Estimates, from a fitted model

For each compound: ML-estimated characteristic Debye temperature [K]; ML-estimated average atomic volume [Å³]
SnCaBa: 200, 37.8
AlBaS3: 240, 25.6
Sn2Na2Sb2O: 180, 25.8
Ti4SeCl20: 170, 28.3
CoAl4Tb: 460, 16.99
La2EuTaO7: 380, 14.39
Zn2MgSr2As2O2: 310, 17.92
Cr2Br: 250, 17.87